Learned estimates of DFT results for possibly hypothetical materials (not calculations).

Crystal, Space group, Method, Refractive index at 589 nm
KPaN₂, R3̄m, ML-r2SCAN shifted to the HSE06 gap, 2.43
CuGaSb₄Se₈, P4̄2m, ML-r2SCAN shifted to the HSE06 gap, 4.58
Ca₃Zn₂TiSi₂Cr₆O₂₀, P3̄c1, ML-r2SCAN shifted to the HSE06 gap, 1.99
Rb₂LaCl₆, P4₂/mnm, ML-r2SCAN+rVV10 shifted to the HSE06 gap, 1.67
RbLiSrBr4, P21/m, ML-r2SCAN+rVV10 shifted to the HSE06 gap, 1.75
In₂SiO₅, Immm, ML-r2SCAN shifted to the HSE06 gap, 1.84
LiLuGeO₄, Pnma, ML-r2SCAN shifted to the HSE06 gap, 1.80
ordered Na₂Sn₀.₅Si₀.₅S₃, Cm, ML-r2SCAN+rVV10 shifted to the HSE06 gap, 2.11
Tl₂Ge(PO₄)₂, P3̄, ML-r2SCAN shifted to the HSE06 gap, 1.85
K₃Zn₆Ga₇BSe₂₆, Cmcm, ML-r2SCAN shifted to the HSE06 gap, 2.70
La₂NH₃, P3̄m1, ML-r2SCAN shifted to the HSE06 gap, 2.72
RbGdSe₂, R3̄m, ML-r2SCAN+rVV10 shifted to the HSE06 gap, 2.44
Si₂₂H₄F₈O₂, P1̄, ML-r2SCAN+rVV10 shifted to the HSE06 gap, 2.96
Na₃Hf₃BiF₂₄, P1̄, ML-r2SCAN shifted to the HSE06 gap, 1.49
RaYAgF₆, P3̄1c, ML-r2SCAN shifted to the HSE06 gap, 1.49
Tl₂FeCrS₄, I4/mmm, ML-r2SCAN+rVV10 shifted to the HSE06 gap, 3.67
ordered Sr₀.₅Ca₀.₅Se, P6₃/mmc, ML-r2SCAN+rVV10 shifted to the HSE06 gap, 2.32
Mg₃NF₃, Pm3̄m, ML-r2SCAN+rVV10 shifted to the HSE06 gap, 1.64
KNdTe₄, P4/nbm, ML-r2SCAN+rVV10 shifted to the HSE06 gap, 3.93
Cs₂ZnSnGeBi₂Se₈, Fddd, ML-r2SCAN+rVV10 shifted to the HSE06 gap, 3.58
B₆Sb, R3̄m, ML-r2SCAN+rVV10 shifted to the HSE06 gap, 2.93
AgB4H6CN4, P21, ML-r2SCAN+rVV10 shifted to the HSE06 gap, 1.87
ordered Cs₀.₅Li₀.₅F, Pmn2₁, ML-r2SCAN shifted to the HSE06 gap, 1.49
AuNbF₁₀, P1̄, ML-r2SCAN+rVV10 shifted to the HSE06 gap, 1.73
AgTl₂Al₃F₁₂, R3̄m, ML-r2SCAN shifted to the HSE06 gap + spin-orbit coupling, 1.56
PbB₁₂H₁₂, Cc, ML-r2SCAN+rVV10 shifted to the HSE06 gap, 2.01
B₁₄H₁₅BrClN₃O₃, P1̄, ML-r2SCAN+rVV10 shifted to the HSE06 gap, 1.76
VO₂, P1, ML-r2SCAN+U shifted to the HSE06 gap, 3.04
C₁₁H₂₁CuCl₄N₂, Cmc2₁, ML-r2SCAN+rVV10 shifted to the HSE06 gap, 1.72
AgYBi₂Se₄, P2/m, ML-r2SCAN+rVV10 shifted to the HSE06 gap, 4.84
Rb₃TeO₄F, P4̄3m, ML-r2SCAN shifted to the HSE06 gap, 1.58
RbYCdS3, Cmcm, ML-r2SCAN+rVV10 shifted to the HSE06 gap, 2.26